# Values estimated by a neural network for materials that may not exist (not simulated directly)

ML-r²SCAN+rVV10 run on GeS22Sn14Te8 (P-43m, No. 215), (100) face finished: E_vac − E_VBM = 5.68 eV
ML-DFT-r2SCAN run on Cs3F8Te (I-42m, No. 121), (100) face finished: E_vac − E_VBM = 5.91 eV
ML-r²SCAN+rVV10 run on Al2SrTe4 (R-3m, No. 166), (0001) face finished: E_vac − E_VBM = 4.79 eV
ML-r²SCAN+rVV10 run on Ba2Ni2Rb2S7TeTh2 (P1, No. 1), (101) face finished: E_vac − E_VBM = 3.62 eV
ML-r²SCAN+rVV10 run on As3Ba2Cd2 (C2/m, No. 12), (10-1) face finished: E_vac − E_VBM = 3.34 eV
ML-DFT-r2SCAN run on ZrSn15S32 (R-3m), (10-11) surface finished: E_vac − E_VBM = 5.97 eV
ML-r²SCAN+rVV10 run on GaS5SnTa (P2_1/c, No. 14), (011) face finished: E_vac − E_VBM = 5.70 eV
ML-r²SCAN+U run on Ni4O9Ta2 (Pbcn, No. 60), (100) face finished: E_vac − E_VBM = 5.89 eV
ML-DFT-r2SCAN run on Mg3CdGa8O16 (P-4m2), (110) surface finished: E_vac − E_VBM = 6.32 eV
ML-DFT-r2SCAN run on LaV3O9 (P21/m), (001) surface finished: E_vac − E_VBM = 7.80 eV
ML-r²SCAN+rVV10 run on Am2Br13Li2Rb4 (P1, No. 1), (10-1) face finished: E_vac − E_VBM = 6.13 eV
ML-r²SCAN+rVV10 run on B7Cl6CoFeMnMo4N7S7Se (P-3, No. 147), (0001) face finished: E_vac − E_VBM = 5.70 eV
ML-r²SCAN+U run on BaMn2O4Ra (P3_121, No. 152), (01-12) face finished: E_vac − E_VBM = 3.18 eV
ML-DFT-r2SCAN run on KVCl6 (C2/c), (10-1) surface finished: E_vac − E_VBM = 7.58 eV
ML-r²SCAN+rVV10 run on MgHg3S4 (I-42m), (001) surface finished: E_vac − E_VBM = 6.06 eV
ML-r²SCAN+U run on Ca2NiMnAl2O8 (P21/m), (10-1) surface finished: E_vac − E_VBM = 4.93 eV